These calculated values have been blurred a little, so none is exact

[approximate HSE06] wurtzite AlN (space group P63mc), Hf on Al's site next to Zn on Al's site: binding energy (positive if they attract) (Hf_Al(0) + Zn_Al(-1) → Hf_Al–Zn_Al(-1)) = -0.04 eV
[approximate HSE06] HfO₂ (hafnium oxide) (space group Pca2₁), Si(Hf): transition level below conduction band (+1/0) = 4.88 eV